Formula	Theory	Remark	Result
Na (110) deposited on rutile-structured SiO₂ (100)	ML-r2SCAN+rVV10 with HSE06 band edges	-	electron barrier 1.19 eV
GaSb₀.₈₁₂₅As₀.₁₈₇₅/Al₀.₆₂₅Ga₀.₃₇₅As₀.₈₁₂₅P₀.₁₈₇₅ heterojunction, (110) orientation, at the in-plane lattice constant of In₀.₄₂₃Ga₀.₅₇₇As	ML-HSE06 + spin-orbit coupling	this method failed a lab check	hole barrier from the first layer into the second 1.09 eV